Surrogate-model predictions

Calculations on a nearest-neighbor pair of a missing O atom and N at an O site in baddeleyite-type HfO2 with ML-HSE06 yield a charge-conserving binding energy for N_O(+5) + v_O(+2) → N_O–v_O(+7) of -1.41 eV.
With estimated HSE06, we obtain for the nearest-neighbour configuration of one Cl atom in an interstitial position and an interstitial O atom in 4H-SiC a binding energy (positive if they attract) (Cl_i(-1) + O_i(0) → Cl_i–O_i(-1)) of 1.75 eV.
Calculations on the nearest-neighbour configuration of Mg substituting for Si and Zn occupying one Si site in diamond cubic Si with estimated HSE06 yield a binding energy (attraction positive) for Mg_Si(0) + Zn_Si(-1) → Mg_Si–Zn_Si(-1) of 1.78 eV.
With estimated HSE06, we obtain for Ca substituting for Al next to Lu on the Al site in α-Al2O3 a binding energy of the +1 complex of 0.26 eV.